crystal, symmetry, case, method, remark, result
monolayer ZrSe3 on a PdTe2 electrode, -, -, ML-r²SCAN+rVV10 with HSE06 band edges, this method failed a lab check, n-SBH 0.41 eV
SnF3 (100) on top of Zn3Mo2O9 (10-2), -, -, ML-r²SCAN+rVV10, this method failed a lab check, work of interfacial separation 0.59 J/m^2
InHf2Ti, P4/mmm, (101) surface, ML-r2SCAN, -, vacuum work function 3.87 eV
melt-quenched amorphous Al24.8Si16.6O35.2N23.4, -, -, ML-r²SCAN+rVV10, a learned potential made the glass, density 2.99 g/cm3
AgMoPO4F2, "C2, no. 5", -, ML-HSE06, -, high-frequency dielectric constant 3.40
amorphous Cu0.6Hf0.4O1.4 in contact with 4H-SiC, -, -, ML-r²SCAN with hybrid band edges, a learned potential made the glass; this method failed a lab check, conduction-band offset ΔE_c (Cu0.6Hf0.4O1.4 relative to 4H-SiC) -0.03 eV
Ag2FeSiS4, "Pmn2_1, no. 31", -, ML-r²SCAN and HSE06, -, static relative permittivity 8.2
RbAuS, "Cmcm, no. 63", -, ML-r²SCAN+rVV10, without LO-TO splitting, highest Γ-point phonon frequency 327 1/cm
monolayer BiOI on a RhTe2 electrode, -, -, ML-r²SCAN+rVV10 with HSE06 band edges, this method failed a lab check, n-SBH 0.19 eV
La12GaSi5(001) surface, "Immm, no. 71", -, ML-r2SCAN, -, surface energy σ 0.83 J/m^2
melt-quenched amorphous Pb16B13.5Si11.5O59.1, -, -, ML-r2SCAN, a learned potential made the glass, static dielectric constant ε_0 10.6
EuBi2O4Br, "P4/mmm, no. 123", -, ML-r2SCAN, without LO-TO splitting, highest Γ-point phonon frequency 524 1/cm
lithium zinc arsenide (LiZnAs), "P6_3mc, no. 186", -, ML-r2SCAN, without LO-TO splitting, highest Γ-point phonon frequency 325 1/cm
Ba2ZnAg4Sb3, "P-4m2, no. 115", -, ML-r2SCAN, -, estimated band gap 0.00 eV
Rb3Pr2TlHg2Se12, "I222, no. 23", -, ML-r²SCAN+rVV10, -, hole effective mass m_h* 1.65 mₑ
RuOs3(101) surface, "P4_2/mnm, no. 136", -, ML-r2SCAN, -, vacuum work function 4.96 eV
NaIn3GaP3SeS, "Imm2, no. 44", temperature: 300, ML-r²SCAN+rVV10, -, "directionally averaged lattice thermal conductivity κ_l at room temperature for a monoisotopic composition (Peierls–Boltzmann equation, r2SCAN) 6.6 W m-1 K-1"
CdNi(TeO3)2, "P1, no. 1", -, ML-r²SCAN+U, -, hole effective mass m_h* 3.5 mₑ
GaP/AlAs0.6875P0.3125 heterojunction (substrate: GaP(001)), -, -, ML-HSE06+SOC, this method failed a lab check, conduction band offset E_c(AlAs0.6875P0.3125) − E_c(GaP) -0.56 eV
Sr5Sn4V6O24, "Cc, no. 9", -, ML-HSE06, without LO-TO splitting, highest Γ-point phonon frequency 931 1/cm
Be3Te2O, "Cmc2_1, no. 36", temperature: 300, ML-r2SCAN, -, "directionally averaged lattice thermal conductivity κ_l at room temperature for a monoisotopic composition (Peierls–Boltzmann equation, r2SCAN) 22.8 W m-1 K-1"
Ca2RuIn8(101) surface, "P4/mmm, no. 123", -, ML-r2SCAN, -, surface energy σ 0.81 J/m^2
melt-quenched amorphous Si0.88Ta0.08Al0.04O0.57N0.97, -, -, ML-r²SCAN+rVV10, a learned potential made the glass, formation energy relative to the pure elements -1.71 eV per atom
Ag2(H2SO3)(SO4)·H2O, Cmc21, -, ML-HSE06, -, estimated band gap 3.98 eV
TiTe/InGaAs2 (110) stack, -, -, ML-r2SCAN, -, specific interface energy γ_i 0.07 J/m^2
Rb6Sn5Br6F10, "C2/m, no. 12", -, ML-r²SCAN+rVV10, -, hole effective mass m_h* 1.07 mₑ
AlCrO4F, Pnnm, "Ga on Al's site, in the growth that favours it most", ML-r²SCAN with HSE06 band edges, further charges may be stable, defect formation energy E^f for a mid-gap Fermi level 0.29 eV
quicksilver (Hg), "Cmmm, no. 65", -, ML-r2SCAN, -, plasma energy 6.92 eV
lithium chromite (LiCrO2), "Pnma, no. 62", chromium self-interstitial (Cr_i), ML-r²SCAN with HSE06 band edges, further charges may be stable, (0/+1) thermodynamic transition level above the valence band edge 3.34 eV
Cs4Pb9, P21/c, -, ML-r2SCAN, -, electron effective mass 0.74 mₑ
Bi2AsP, "P-42c, no. 112", -, ML-HSE06, -, ΔH_f 0.10 eV per atom
BiGaO3, "Pmc2_1, no. 26", -, ML-r2SCAN, -, electronic contribution to the dielectric constant from r2SCAN 5.31